# Values estimated by a neural network for possibly hypothetical materials (not simulated directly)

| compound | functional | conduction offset (film less substrate) [eV] |
|---|---|---|
| orthorhombic In4Se3(010)/orthorhombic CdP2(010) stack | ML-r2SCAN+rVV10 with HSE06 band edges | -1.17 |
| F-43m BeSe(110) on P212121 Rb2S5(001) | ML-r2SCAN+rVV10 with HSE06 band edges | 0.45 |
| Fm-3m Li2O(111) on Pm-3m PbTiO3(100) | ML-r2SCAN+rVV10 with HSE06 band edges | 3.48 |
| orthorhombic Ag2SO4(011)/cubic BeSe(100) stack | ML-r2SCAN+rVV10 with HSE06 band edges | -1.77 |
| cubic LaP(100)/tetragonal Ca4Bi2O(001) stack, coincidence cell 2 | ML-r2SCAN+rVV10 with HSE06 band edges | -1.39 |
| cubic NaCl(100)/cubic KH(100) stack | ML-r2SCAN+rVV10 with HSE06 band edges | -0.01 |
| rhombohedral NaInS2(10-14)/tetragonal ZrO2(001) stack | ML-r2SCAN+rVV10 with HSE06 band edges | -0.77 |
| trigonal Te(10-10)/orthorhombic ScAlO3(100) stack, coincidence cell 2 | ML-r2SCAN+rVV10 with HSE06 band edges | -2.95 |
| cubic MgS(100)/hexagonal AlN(10-10) stack | ML-r2SCAN+rVV10 with HSE06 band edges | -1.45 |
| R-3m Sb2Te3(0001) on P-3m1 BaMg2As2(0001) | ML-r2SCAN+rVV10 with HSE06 band edges | -1.63 |
| tetragonal ZrGeO4(001)/cubic GeTe(100) stack, coincidence cell 2 | ML-r2SCAN+rVV10 with HSE06 band edges | 0.88 |
| Fm-3m Cs2PtCl6(110) on Pnma LaYO3(100) | ML-r2SCAN+rVV10 with HSE06 band edges | -4.37 |
| cubic CaTe(100)/hexagonal GaN(11-20) stack | ML-r2SCAN+rVV10 with HSE06 band edges | 0.16 |
| orthorhombic Si2N2O(100)/orthorhombic SrZnO2(100) stack, coincidence cell 2 | ML-r2SCAN+rVV10 with HSE06 band edges | 1.30 |
| orthorhombic CsS(010)/tetragonal BaTe3(101) stack | ML-r2SCAN+rVV10 with HSE06 band edges | 1.33 |
| cubic Cu3TaSe4(100)/PdO2(001) [Pbca] stack | ML-r2SCAN+rVV10 with HSE06 band edges | 1.42 |
| P42/mnm MgF2(100) on R-3m LaSb5O12(10-14) | ML-r2SCAN+rVV10 with HSE06 band edges | 2.02 |
| tetragonal BaSe3(001)/monoclinic LuNbO4(010) stack | ML-r2SCAN+rVV10 with HSE06 band edges | -1.09 |
| orthorhombic Sc2Te3(001)/cubic ZnGa2O4(100) stack, coincidence cell 2 | ML-r2SCAN+rVV10 with HSE06 band edges | -0.03 |
| trigonal BaSb2O6(11-20)/SnSe(100) [Pnma] stack | ML-r2SCAN+rVV10 with HSE06 band edges | 0.35 |
| monoclinic Y2GeO5(10-1)/tetragonal BiOF(001) stack | ML-r2SCAN+rVV10 with HSE06 band edges | 1.79 |
| monoclinic Li3TaO4(001)/orthorhombic Ca2SiO4(100) stack | ML-r2SCAN+rVV10 with HSE06 band edges | 0.01 |
| monoclinic Cu2GeS3(010)/hexagonal MoTe2(0001) stack | ML-r2SCAN+rVV10 with HSE06 band edges | -0.26 |
| P63/mmc BN(0001) on Fd-3m La2Zr2O7(110) | ML-r2SCAN+rVV10 with HSE06 band edges | -0.02 |